Machine-learning estimates for real and hypothetical materials (not calculations).

| formula | space group | functional | C33 [GPa] |
|---|---|---|---|
| Sr3Ga2S6 | No. 15 | ML-r2SCAN meta-GGA | 74 |
| BaYZr2 | No. 123 | ML-r2SCAN meta-GGA | 63 |
| YIn | Cmcm | ML-r2SCAN meta-GGA | 105 |
| NiMgAu2Si2 | No. 164 | ML-r2SCAN meta-GGA | 157 |